Estimates, from a fitted model

For each compound: ML-estimated band gap [electron volts]; ML-estimated bulk modulus B [GPa]
LuTlEuSe3: 1.6, 41.6
Li2Ga2GeS5.82Te0.18: 3.4, 37.0
InCl3 (indium chloride): 5.1, 13.4
Sn7Sb10Cl8O18: 2.8, 35.1
RbK(PSe4)2: 2.3, 14.2
Te0.7Mn0.3: 0.70, 32.8
Tl1.9Cs0.1Cu2SnS4: 1.4, 35.9
trigonal BaRuSeO6 (P312): 1.4, 83
LiCa2O6Cl: 5.5, 73
Y4Ti(TeO)4: 0.22, 50.0
SmScS3 (samarium scandium sulfide): 2.0, 82
CdAg2SiS4: 2.7, 61
CdSe0.3Te0.7: 1.4, 45.2
Zn0.4Li0.6Ga2O4 (zinc lithium gallium oxide): 4.4, 151
Ta0.12Nb1.88NiO6 (tantalum niobium nickel oxide): 2.9, 181
S0.02Se0.98: 1.9, 14.3
Ca3Fe6TeO14: 2.0, 130
CuBiOCl2: 1.7, 51
olivine-type Mg2SiSe4: 3.0, 51
Lu0.4Nd0.6VO4 (lutetium neodymium vanadium oxide): 3.6, 125
NdSc0.05In0.95O3 (neodymium scandium indium oxide): 4.2, 164
Rb2NaInCl6 (rubidium sodium indium chloride): 4.6, 21.2
La2.57Ca0.43Te4 (lanthanum calcium telluride): 1.1, 54
Ga1.87Cu0.13S2.7: 2.6, 48.8
Ca0.5Ba0.5Be2P2: 1.2, 69
Sc2.85Ca0.15Te4 (scandium calcium telluride): 0.71, 46.4
Ba6In2GeSe11: 2.1, 36.3
OsBr2O: 1.0, 37.5
CsK3Bi10Te2S15: 0.77, 32.1
K6CaSi2O8: 5.3, 49.6
Ge0.04TePb0.96: 0.30, 41.0
Li0.34Tl0.06WO3 (lithium thallium tungsten oxide): 3.2, 105